amorphous As22Ge16Si14Te37Se11 was studied in ML-DFT-HSE06 (remark: a learned potential made the glass), where its predicted gap without tail states equals 1.58 eV.
Within ML-DFT-r2SCAN, amorphous Si76Mg10Sc8Sr6 oxide (remark: a learned potential made the glass) is found to have a predicted gap with tail states of 4.45 eV.
Within ML-DFT-HSE06, Si₀.₄₅Y₀.₄₁Al₀.₁₄O₁.₇₂₅ glass (remark: a learned potential made the glass) is found to have a predicted gap with tail states of 5.69 eV.
amorphous As oxynitride with 17% N was studied in ML-DFT-r2SCAN (remark: a learned potential made the glass), where its predicted gap with tail states equals 2.62 eV.
AlSiLaOxNy glass (Al:Si:La = 50:44:6, O:N = 88:12) was studied in ML-DFT-r2SCAN (remark: a learned potential made the glass), where its predicted gap with tail states equals 3.57 eV.
Si₀.₉₃Y₀.₀₇O₁.₉₆₅ glass was studied in ML-DFT-HSE06 (remark: a learned potential made the glass), where its predicted gap with tail states equals 6.26 eV.
Si₀.₆₆Y₀.₃Mg₀.₀₄O₁.₈₁ glass was studied in ML-DFT-HSE06 (remark: a learned potential made the glass), where its predicted gap with tail states equals 5.81 eV.
Within ML-DFT-HSE06, amorphous Ta57S43 oxynitride with 39% N (remark: a learned potential made the glass) is found to have a predicted gap with tail states of 3.01 eV.
Within ML-DFT-HSE06, Si₀.₁Te₀.₂₅Se₀.₆₅ glass (remark: a learned potential made the glass) is found to have a predicted gap without tail states of 1.81 eV.
amorphous Si54Ta40Mg6 oxide was studied in ML-DFT-HSE06 (remark: a learned potential made the glass), where its predicted gap with tail states equals 4.99 eV.
Within ML-DFT-r2SCAN, amorphous P35Sc33Mg19Al13 oxide (remark: a learned potential made the glass) is found to have a predicted gap with tail states of 4.28 eV.
non-crystalline SiO<sub>2</sub>–Sc<sub>2</sub>O<sub>3</sub>–La<sub>2</sub>O<sub>3</sub> (94.2 mol% SiO<sub>2</sub>, 3.2 mol% Sc<sub>2</sub>O<sub>3</sub>, 2.6 mol% La<sub>2</sub>O<sub>3</sub>) was studied in ML-DFT-HSE06 (remark: a learned potential made the glass), where its predicted gap with tail states equals 6.05 eV.
amorphous Si8S92 was studied in ML-DFT-HSE06 (remark: a learned potential made the glass), where its predicted gap without tail states equals 3.41 eV.
Within ML-DFT-HSE06, Al₀.₅₁Ti₀.₄₅Si₀.₀₄O₁.₇₄₅ glass (remark: a learned potential made the glass) is found to have a predicted gap with tail states of 4.21 eV.
Within ML-DFT-HSE06, amorphous Si15Ge8Te47Se30 (remark: a learned potential made the glass) is found to have a predicted gap without tail states of 1.71 eV.
Ga₀.₁₃As₀.₂₁Se₀.₃₈S₀.₂₈ glass was studied in ML-DFT-HSE06 (remark: a learned potential made the glass), where its predicted gap without tail states equals 2.13 eV.
Within ML-DFT-HSE06, Al₀.₅₉Si₀.₂₇Sc₀.₁₄O₁.₆₃₅ glass (remark: a learned potential made the glass) is found to have a predicted gap with tail states of 5.55 eV.
Within ML-r²SCAN+D3, Si₀.₁₄Sb₀.₀₄S₀.₈₂ glass (remark: a learned potential made the glass) is found to have a predicted gap without tail states of 2.36 eV.
amorphous As17Ga18S65 was studied in ML-DFT-HSE06 (remark: a learned potential made the glass), where its predicted gap without tail states equals 2.44 eV.
Within ML-DFT-HSE06, amorphous Si92Mg8 oxynitride with 32% N (remark: a learned potential made the glass) is found to have a predicted gap with tail states of 4.62 eV.
amorphous La51Sb36Al13 oxynitride with 12% N was studied in ML-DFT-HSE06 (remark: a learned potential made the glass), where its predicted gap with tail states equals 3.72 eV.
a-(La2O3)0.404(Al2O3)0.307(SiO2)0.246(Ta2O5)0.044 was studied in ML-DFT-HSE06 (remark: a learned potential made the glass), where its predicted gap with tail states equals 5.39 eV.
amorphous Al52Y32Ta10Si6 oxide was studied in ML-DFT-HSE06 (remark: a learned potential made the glass), where its predicted gap with tail states equals 5.29 eV.
Within ML-DFT-HSE06, amorphous Si88Ho12 oxide (remark: a learned potential made the glass) is found to have a predicted gap with tail states of 5.98 eV.